Wherever a method is named below, the value is a machine-learned estimate of what it would give, not a calculation or measurement. Some random noise has been added.

The short answer is that the surrogate HSE06 sequential binding energy (energy with which the preformed neutral cluster holds one further neutral interstitial) for the Co_i defect bound to the Te4V complex in diamond cubic Si (Fd-3m) is about 0.9 eV.
The surrogate r2SCAN+rVV10 number for the work of adhesion (energy per area to part the interface into relaxed surfaces, leaving the impurity where the energy is lower) of an overlayer of lead(001) on Si-terminated trimolybdenum silicide (110) with 8.4 atoms/nm² of B at the buried interface (remark: this method has passed no lab check, and failed one on pairs that react) is 1.10 J/m^2.
Turning to Be at a substitutional site neighboring Li at a substitutional site in diamond-cubic germanium (No. 227), the surrogate HSE06 E$_b$ (positive means attraction) for neutral pair from neutral constituents amounts to 0.69 eV.
When a vacancy of Cu next to Cr on Cu's site in Cu2O (Pn-3m) is treated with surrogate HSE06, the binding energy (positive if they attract) (between neutral defects) is about 2.02 eV.
Surrogate r2SCAN+rVV10 predicts the interfacial work of separation (both surfaces relaxed, impurity retained by the one that binds it more strongly) for indium(101) deposited over Ti impurities at 1.1e15 cm⁻² on barium fluoride (111) (remark: this method failed a lab check: a work of adhesion's change between two substrates) to be about 1.3 J/m^2.
In this work, the binding energy (positive if they attract) (between neutral defects) for a complex of substitutional H on the N site and interstitial Ta in GaN at the surrogate HSE06 level is 2.8 eV.
The surrogate HSE06 number for the association energy (neutral pair from neutral constituents, positive means attraction) of Co on Ge's site next to Sb on Si's site in zinc-blende SiGe (F-43m, an ordered alloy) is 1.6 eV.
Entry for one Ti atom in an interstitial position at an interface site in the a-Al<sub>2</sub>O<sub>3</sub>/silicon(100) stack (remark: an idealized interface; a learned potential made the glass): surrogate r²SCAN segregation energy (best interface site versus semiconductor bulk, negative values favour pile-up) = -0.74 eV.
The table lists the surrogate HSE06 stepwise interstitial binding energy for Si containing the Pd_i defect attached to a complex of one vacancy and two Ge on adjoining lattice sites (remark: all defects neutral) as about 3.6 eV.
Estimated E_b for neutral defects (> 0 is attractive) for Au on Si's site next to Ga on Si's site in zinc-blende SiGe (F-43m, an ordered alloy) (surrogate HSE06): 0.5 eV.
When a single Cl interstitial at the SiGe(110) face beneath a layer of scandium (remark: an idealized interface) is treated with surrogate r²SCAN, the minimum segregation energy (interface minus semiconductor interior, at the most favourable site) is -4.87 eV.
Density functional theory with surrogate r2SCAN+rVV10 puts the work of separation (relaxed separated slabs minus the joined interface, per unit area, with the impurity on its preferred side) for titanium nitride (001) deposited over an amount of H equivalent to 0.38 ML on dimolybdenum carbide (111) (remark: this method has passed no lab check, and failed one on pairs that react) at 1.74 J/m^2.
Going by surrogate r²SCAN, the dopant segregation energy (positive if the dopant prefers the semiconductor interior to every interface site) for one Ag atom in an interstitial position where alpha-FeSi<sub>2</sub> meets silicon(100) (remark: an idealized interface) should be -2.2 eV.
Within the surrogate HSE06 approximation, the binding energy (positive if they attract) (between neutral defects) for W on B's site next to interstitial Nb in BN (F-43m) takes the value 0.8 eV.
Surrogate r²SCAN | a single Pd interstitial where europium disilicide meets silicon(100) (remark: an idealized interface) | best-site segregation energy (interface minus semiconductor interior) | -2.77 eV
As for an interface between chromium and germanium(111) containing Co at an interstitial site (remark: an idealized interface), the solute segregation energy (energy with the dopant at its preferred interface site less that with it in the semiconductor) with surrogate r²SCAN comes out at about -2.09 eV.
In surrogate r²SCAN, the dopant segregation energy (positive if the dopant prefers the semiconductor interior to every interface site) associated with Se at a site normally held by Si at the Rh<sub>2</sub>Si/SiGe(100) interface (remark: an idealized interface) is about -1.8 eV.
